| compound | symmetry | system | theory | remark | result |
|---|---|---|---|---|---|
| K2PdTi2O7 | Cmc21 | (100) surface | ML-DFT (r2SCAN) | - | ionization energy 3.71 eV |
| Co₂Zn₇O₁₀ | P-1, #2 | - | ML-r²SCAN+U | - | bulk modulus 158 GPa |
| EuRa₂B₆O₁₂ | I4/m, #87 | - | ML-DFT (r2SCAN) | - | shear modulus 24.0 GPa |
| WCu₂S₄ | I-42m, #121 | S vacancy | ML-DD-RSH-CAM | further charges may be stable | transition level above valence band (+1/0) 0.59 eV |
| Y6Al2CN | Fm-3m | - | ML-DFT-PBEsol | - | phonon-limited resistivity at 300 K 42.6 μΩ cm |
| LuSmO₃ | Pnma, #62 | - | ML-r²SCAN, quasi-harmonic to first order | - | mean linear thermal expansion at 300 K by r2SCAN 7.9 10⁻⁶/K |
| ZrSn3O8 | P21212 | - | ML-DFT (r2SCAN) | - | electronic permittivity by r2SCAN 4.24 |
| FeNaCl₃ | Pnma, #62 | - | ML-r²SCAN+U | without LO-TO splitting | top optical phonon 292 cm-1 |
| P6/mmm YCo5(0001) on Pm-3m Ca3PN(100) | - | - | ML-r²SCAN+rVV10 | this method failed a lab check | work of separation 2.20 J/m² |
| AlAs0.375P0.375Sb0.25/In0.375Ga0.625As0.8125Sb0.1875 on InP(110) | - | - | ML-HSE06 with spin–orbit coupling | this method failed a lab check | electron barrier from the first layer into the second -0.51 eV |
| BaHf₀.₇₅Ge₀.₂₅O₃/La₀.₅Y₀.₅LuO₃ interface, coherently strained to (001)-oriented Ba₀.₅Sr₀.₅HfO₃ | - | - | an ML model of a dielectric-dependent hybrid with spin–orbit coupling | this method failed a lab check | electron barrier from the first layer into the second 1.37 eV |
| amorphous S₅₀Ga₄₂Se₈ | - | - | an ML model of a learned potential | - | density 3.53 g/cm³ |
| amorphous ZnO-SiO₂-SnO₂ (molar ratio 69:19:12) | - | - | ML-r²SCAN+rVV10 | a learned potential made the glass | Young's modulus 94 GPa |
| monolayer h-BN on Nb2CS2 | - | - | ML-r²SCAN+rVV10 with HSE06 band edges | this method failed a lab check | electron barrier 3.98 eV |
| InKO₂ | Pmmm, #47 | - | ML-DFT (r2SCAN) | - | hole mass 1.96 m_e |
| Nb₄N₅ in contact with ZnO(000-1) | - | - | ML-DFT (r2SCAN) | - | interface energy -0.62 J/m² |
| amorphous Ga₂O₃-P₂O₅-TeO₂ (molar ratio 81.1:7.5:11.3) | - | - | ML-r²SCAN+rVV10 | a learned potential made the glass | density 4.89 g/cm³ |
| amorphous Be2Lu2O5 on GaN | - | - | ML-r²SCAN with hybrid band edges | a learned potential made the glass; this method failed a lab check | electron barrier 1.94 eV |
| MoCaO₄ | I4₁/a, #88 | H in an interstitial position, at the allowed chemical potentials that minimize its formation energy | ML-r²SCAN with HSE06 band edges | further charges may be stable | formation energy with Fermi level in mid gap 0.55 eV |
| VCr₂NiMgLiO₈ | C2/m, #12 | (010)-oriented surface | ML-BEEF-vdW, on RPBE's structures | - | adsorption energy of H by BEEF-vdW -0.53 eV |
| Pm3InO6 | R-3 | (12-32) surface | ML-DFT (r2SCAN) | - | surface energy 1.25 J/m2 |
| CaSnGe2O6 | R3 | - | ML-DFT (r2SCAN) | - | electronic permittivity 4.06 |
| amorphous Si₀.₅₉Ca₀.₄₁O₀.₇₃N₀.₅₇ | - | - | ML-r²SCAN+rVV10 | a learned potential made the glass | density 2.90 g/cm³ |
| amorphous HfO₂-SiO₂-ZrO₂-Al₂O₃ (molar ratio 48.2:26.2:20.9:4.7) | - | - | ML-r²SCAN+rVV10 | a learned potential made the glass | formation energy -3.46 eV/atom |
| amorphous Zr62Zn38 oxide | - | - | ML-DFT (r2SCAN) | a learned potential made the glass | static dielectric constant 21.1 |
| Ti8Au2C3N3 | P-3m1 | - | ML-hybrid DFT (HSE06) | - | estimated band gap 0.00 eV |
| amorphous Hf56Si33Nb11 oxide | - | - | ML-r²SCAN with HSE06's shift | a learned potential made the glass; this method failed a lab check | estimated Tauc gap 4.61 eV |
| Heusler alloy TiRu₂Ge | - | (111)-oriented surface, from the bulk band edges | ML-DFT (r2SCAN) | - | ionization energy 2.95 eV |
| La2Sn5 on diamond(110) | - | - | ML-DFT (r2SCAN) | - | interface energy 4.02 J/m² |
| body-centered cubic V(110) on a rhombohedral NaBiO₃(0001) substrate | - | - | ML-r²SCAN+rVV10 with HSE06 band edges | this method failed a lab check | electron barrier -0.61 eV |
| CaMnAs2 | Fmm2 | - | ML-DFT (r2SCAN) | - | energy of formation -0.82 eV/atom |
| Fe(110) bonded to BaSO₄(100) | - | - | ML-r²SCAN+rVV10 with HSE06 band edges | - | electron barrier 3.02 eV |